According to ML-HSE06 with spin–orbit coupling, the GaAsP (P content 43.75%)/AlAs heterojunction, (001) orientation, at the in-plane lattice constant of AlAs0.625P0.375 (remark: this method failed a lab check) has an electron barrier from the first layer into the second of -0.33 eV.